Neural-network predictions for materials that may not exist:

Formula, Space group, Case, Method, Result
MnAuSn, F-43m, -, ML-r2SCAN, phonon band centre 123 cm^-1
Y-Al-La compound YAl4La, F-43m, -, ML-r2SCAN, lowest plasmon excitation energy 13.5 eV
MgGa2C2, R-3m, "(0001) surface, from the bulk band edges", ML-r2SCAN, electron affinity χ 2.71 eV
La-Mg-Sc-Ag compound LaMg2ScAg6, Pmma, -, ML-r2SCAN, Debye temperature 222 K
bismuth manganese oxide Bi3MnO6, Cmc21, -, ML-r2SCAN+U, predicted volumetric deformation potential of the energy gap 1.07 eV
CaMgAu2Al2, P-3m1, -, ML-r2SCAN, Pugh's ductility index (B/G) 1.89
Al1 Cr10 Cu1 Fe2 Nb2, Cm, -, ML-r2SCAN, predicted Eg^SOC 0.00 eV
Al2 Ba1 N2 O3 Si1, P212121, -, ML-r2SCAN+SOC, hole-band spin splitting 0.14 meV
C1 In1 N1 Ti3, P-3m1, -, ML-r2SCAN, reflectivity (450 nm) 48.9 %
La-Pd-In compound La3Pd2In3, P-62m, -, ML-r2SCAN, interband part of Im ε(ω) at a photon energy of 3 eV 10.6
bismuth manganese oxide Bi3Mn2O7, Cm, -, ML-r2SCAN+U, zero-point vibrational energy 51.4 meV per atom
film of orthorhombic Cu2MgSiS4(010) on rhombohedral B6P(0001), -, -, ML-r2SCAN+rVV10, interface dipole barrier -0.45 eV
Sc2AlGe2, P42/mmc, -, ML-r2SCAN, magnetic moment 0.000 μ_B/atom
Cr3SiSn4Ir7, I41/a, -, ML-r2SCAN, CIE L* 77.1
O12 P2 Te1 Zr2, P-1, -, ML-r2SCAN, stiffness coefficient c13 27 GPa
molybdenum osmium boride Mo2OsB2, Pnnm, -, ML-r2SCAN, predicted Eg^SOC 0.00 eV